- NbCoO4 (R3m, No. 160): ML-r2SCAN shifted to the HSE06 gap limiting efficiency of a 0.5-micrometre-thick solar cell based on the direct absorption spectrum 0.8 %